Machine-learning estimates, not calculations

C40 TaGe2 (0001)/cubic Nb3Ge (111)
functional: ML-estimated r2SCAN+rVV10
work per unit area to separate the interface into two free surfaces: 3.6 J/m²

Pm-3m TmIn3(110) on I4/mcm Zr2Ni(110)
functional: ML-estimated r2SCAN+rVV10
work per unit area to separate the interface into two free surfaces: 3.01 J/m²

cubic LaNi2 (111)/B2 TbMg (111)
functional: ML-estimated r2SCAN+rVV10
work per unit area to separate the interface into two free surfaces: 2.68 J/m²

cubic RbCl (100)/half-Heusler YPtSb (100)
functional: ML-estimated r2SCAN+rVV10
work per unit area to separate the interface into two free surfaces: 0.66 J/m²

monoclinic LaTaO4 (100)/orthorhombic SrSnO3 (001)
functional: ML-estimated r2SCAN+rVV10
work per unit area to separate the interface into two free surfaces: 1.51 J/m²

TaN (10-10) (P-62m)/cubic YPd3 (111)
functional: ML-estimated r2SCAN+rVV10
work per unit area to separate the interface into two free surfaces: 4.11 J/m²

orthorhombic FeB (110)/fcc Ag (111)
functional: ML-estimated r2SCAN+rVV10
work per unit area to separate the interface into two free surfaces: 2.06 J/m²

R-3m HgIn(01-12) on Fm-3m NaCl(100)
functional: ML-estimated r2SCAN+rVV10
remark: this method failed a lab check: work of separation
work per unit area to separate the interface into two free surfaces: 0.28 J/m²